Estimated by a model fitted to DFT

ML-predicted r2SCAN+rVV10 predicts that monoclinic Pt6Si5(001)/hexagonal SrAgP(10-10) (remark: this method failed a lab check: work of separation) has a W_sep of 1.4 J/m^2.

ML-predicted r2SCAN+rVV10 gives cubic ScPt3(100)/hexagonal LaSeF(10-12) (remark: this method failed a lab check: work of separation) a W_sep of 1.68 J/m^2.

ML-predicted r2SCAN+rVV10 predicts that Ni(001) on an Al-terminated Ti2AlN(0001) substrate (remark: this method has passed no lab check, and failed one on pairs that react) has a W_sep of 4.83 J/m^2.

ML-predicted r2SCAN+rVV10 gives TiN(001) on an Al-terminated Ta2AlC(0001) substrate (remark: this method has passed no lab check, and failed one on pairs that react) a W_sep of 1.6 J/m^2.

ML-predicted r2SCAN+rVV10 gives Li(110) on a MoSi2(101) substrate (remark: this method has passed no lab check, and failed one on pairs that react) a W_sep of 2.31 J/m^2.

ML-predicted r2SCAN+rVV10 gives α-Al(100)/monoclinic Ga2Se3(010) (remark: this method failed a lab check: work of separation) a W_sep of 0.82 J/m^2.

ML-predicted r2SCAN+rVV10 gives α-Ga(001)/B2 TiRe(100) a W_sep of 4.33 J/m^2.

ML-predicted r2SCAN+rVV10 gives R-3 Ba2BiSbO6(10-11) on F-43m SiC(111)B a W_sep of 2.4 J/m^2.

ML-predicted r2SCAN+rVV10 predicts that rhombohedral NaHoS2(10-14)/cubic AlP(110) has a W_sep of 0.81 J/m^2.

ML-predicted r2SCAN+rVV10 predicts that trigonal Ta2C(10-10)/orthorhombic Mo2C(010) has a W_sep of 5.5 J/m^2.

ML-predicted r2SCAN+rVV10 predicts that P-6m2 TaN(10-10) on I-42d CuGaTe2(110) (remark: this method failed a lab check: work of separation) has a W_sep of 0.48 J/m^2.

ML-predicted r2SCAN+rVV10 gives hexagonal Ti2InN(0001)/CdSb-type ZnAs(001) (remark: this method failed a lab check: work of separation) a W_sep of 3.03 J/m^2.

ML-predicted r2SCAN+rVV10 gives tetragonal NbP(001)/InSe(0001) (P-6m2) (remark: this method failed a lab check: work of separation) a W_sep of 1.9 J/m^2.

ML-predicted r2SCAN+rVV10 predicts that fcc Rh(111)/hexagonal Nb2AlC(0001) has a W_sep of 6.1 J/m^2.

ML-predicted r2SCAN+rVV10 gives WC-type MoP(0001)/cubic ZnS(110) (remark: this method failed a lab check: work of separation) a W_sep of 2.32 J/m^2.

ML-predicted r2SCAN+rVV10 gives Au(111) on a TiC(001) substrate (remark: this method has passed no lab check, and failed one on pairs that react) a W_sep of 1.82 J/m^2.

ML-predicted r2SCAN+rVV10 gives hexagonal NbN(10-11)/orthorhombic BaZnOS(001) (remark: this method failed a lab check: work of separation) a W_sep of 1.32 J/m^2.

ML-predicted r2SCAN+rVV10 gives V(110) on a TiAl-terminated Ti3AlC(001) substrate (remark: this method has passed no lab check, and failed one on pairs that react) a W_sep of 3.87 J/m^2.

ML-predicted r2SCAN+rVV10 predicts that monoclinic CuAl(001)/orthorhombic SrHfO3(001) (remark: this method failed a lab check: work of separation) has a W_sep of 1.65 J/m^2.

ML-predicted r2SCAN+rVV10 gives cubic HfC(100)/cubic Cs2PbCl6(100) (remark: this method failed a lab check: work of separation) a W_sep of 0.31 J/m^2.

ML-predicted r2SCAN+rVV10 predicts that P63/mmc Co(10-11) on P4/mmm TiAl(110) has a W_sep of 4.19 J/m^2.

ML-predicted r2SCAN+rVV10 gives antifluorite Ir2P(110)/AuCu3-type TmIn3(100) a W_sep of 3.06 J/m^2.

ML-predicted r2SCAN+rVV10 predicts that Fd-3m PrPt2(110) on F-43m GaAs(110) (remark: this method failed a lab check: work of separation) has a W_sep of 1.91 J/m^2.

ML-predicted r2SCAN+rVV10 gives β-Mg2Si(110)/orthorhombic KO(010) a W_sep of 0.73 J/m^2.

ML-predicted r2SCAN+rVV10 gives monoclinic SrSiO3(11-1)/trigonal Se(10-10) a W_sep of 0.26 J/m^2.

ML-predicted r2SCAN+rVV10 gives Fm-3m Ag(110) on Pm-3m TmIn3(100) a W_sep of 1.88 J/m^2.

ML-predicted r2SCAN+rVV10 predicts that R-3m RbErS2(0001) on P42/mmc PtS(100) has a W_sep of 0.69 J/m^2.

ML-predicted r2SCAN+rVV10 gives Pm-3n Nb3Te(111) on P21/c LaVO4(001) (remark: this method failed a lab check: work of separation) a W_sep of 1.91 J/m^2.

ML-predicted r2SCAN+rVV10 predicts that Pnnm PtO2(010) on Immm Sr2PdO3(001) has a W_sep of 1.27 J/m^2.

ML-predicted r2SCAN+rVV10 gives Fm-3m LaS(100) on R-3m TlErS2(0001) (remark: this method failed a lab check: work of separation) a W_sep of 0.58 J/m^2.

ML-predicted r2SCAN+rVV10 gives hexagonal Pm(0001)/tetragonal Ba2PbO4(112) (remark: this method failed a lab check: work of separation) a W_sep of 3.14 J/m^2.

ML-predicted r2SCAN+rVV10 gives cubic LaRh2(100)/orthorhombic TiSi(110) a W_sep of 3.42 J/m^2.